Within ML-r²SCAN, LaAu2InSc (space group P4/nmm) is found to have an ε_2 at 633 nm of 16.4.
Within ML-r²SCAN, Mo2N3Ti2 (space group Cmmm) is found to have a cohesive energy E_c of 6.20 eV atom⁻¹.
AlY4Zn3 (space group R3c) was studied in ML-r²SCAN, where its Fermi velocity v_F (rms) equals 3.16 ×10⁵ m/s.
Within ML-r²SCAN+rVV10, Si3SnTe4 (space group Pmn21) is found to have a first-order pressure coefficient of the electronic gap of -181 meV/GPa.
AcLaNiPd2RhO12 (space group Cmmm) was studied in ML-r²SCAN, where its transport spin polarisation equals -49 %.
Within ML-r²SCAN, GaPtSn (space group F-43m) is found to have a phonon free energy at 298 K of -46 meV atom⁻¹.
Within ML-r²SCAN+rVV10 shifted to the HSE06 gap, hydronium bisulfate (space group P21/c) is found to have an α at 589 nm (direct transitions only) of 0.0 per μm.
Pd3Si (space group C2/m) was studied in ML-r²SCAN, where its spectral width of the hyperbolic regime equals 0.000 eV.
CrO6RbTi2 (space group C2/c) was studied in ML-r²SCAN, where its splitting of the top two valence bands equals 0.021 eV.
C5Hf12Sb10Zr8 (space group R-3m) was studied in ML-r²SCAN, where its real part of the dielectric function at 633 nm equals 2.8.
thulium(III) oxide (space group P-3m1) was studied in ML-r²SCAN, where its in-plane (ab) electron effective mass equals 0.64 mₑ.
Within ML-r²SCAN, Cs3F12Pd4 (space group Im-3m) is found to have a lowest volume plasmon energy E_p of 1.4 eV.
Within ML-r²SCAN, Fe10Ga2Mg (space group Fmmm) is found to have an optical reflectivity R at 633 nm of 57.8 %.
Within ML-r²SCAN, Ag2InZr2 (space group C2/m) is found to have a 700–1350 nm absorption cross section per volume of a sphere in water in the small-particle limit of 5.38 μm²/μm³.
Within ML-r²SCAN, lanthanum diphosphide (space group Cc) is found to have a combined IR intensity of all vibrational modes of 1143 km/mol.
HoLiSc3Te11Y3 (space group Fd-3m) was studied in ML-HSE06, where its birefringence Δn equals 0.008.
Within ML-r²SCAN, BaO31Zr15 (space group P1) is found to have an energy separation between the two lowest conduction bands of 0.09 eV.
AuIr2Te3Y6 (space group C2/m) was studied in ML-r²SCAN+rVV10, where its optical reflectivity R at 450 nm equals 37.3 %.
Within ML-r²SCAN, RhSrTiY2Zn3 (space group P4/mmm) is found to have an interband part of Im ε(ω) at a photon energy of 0.5 eV of 57.
Within ML-HSE06, CaO6SiTe (space group P312) is found to have an optical refractive index of 1.76.
Ba8RhAu2Zn (space group P2/m) was studied in ML-r²SCAN, where its net spin moment equals 0.034 μ_B/atom.
Within ML-r²SCAN+rVV10 and r²SCAN, AsInS (space group Pnma) is found to have a hole-polaron binding energy E_b of 18.0 meV.
Within ML-r²SCAN, calcium pyroarsenate (space group P21) is found to have an elastic tensor component C44 of 34.4 GPa.
Br9Cs3Sc2 (space group Cm) was studied in ML-r²SCAN+rVV10 and r²SCAN, where its Frohlich coupling strength for holes equals 6.6.